Surrogate-model predictions

scandium(0001) on top of rock salt-type barium oxide (110) | surrogate r2SCAN+rVV10 (remark: this method failed a lab check: a work of adhesion's change between two substrates) | ideal work of separation (W_sep): 2.1 J/m²
BaPd(010)/vanadium(100) interface | surrogate r2SCAN+rVV10 | separation work: 1.6 J/m²
titanium ditelluride (0001)/calcium hexafluoroplatinate (011̄2) interface | surrogate r2SCAN+rVV10 (remark: this method failed a lab check: work of separation) | separation work: 0.2 J/m²
Pd₃Sn(111)/dysprosium dihydride (111) interface | surrogate r2SCAN+rVV10 | separation work: 2.3 J/m²
cobalt(0001) on top of cuprite-type cuprous oxide (111) | surrogate r2SCAN+rVV10 (remark: this method failed a lab check: a work of adhesion's change between two substrates) | ideal work of separation (W_sep): 2.3 J/m²
palladium monogermanide (101)/zirconium(0001) interface | surrogate r2SCAN+rVV10 | separation work: 3.7 J/m²
Im-3m Mo(110) on F-43m ZnTe(110) | surrogate r2SCAN+rVV10 (remark: this method failed a lab check: work of separation) | separation work: 2 J/m²
SmRh(100)/Sr₂Nb₅O₉(001) interface | surrogate r2SCAN+rVV10 | separation work: 2.3 J/m²